Surrogate-model predictions

formula; space group; system; theory; binding energy (positive if they attract) (between neutral defects) [eV]
beta-Ga2O3; C2/m; Mg on Ga's site next to interstitial Ga; estimated DFT-HSE06; 4.17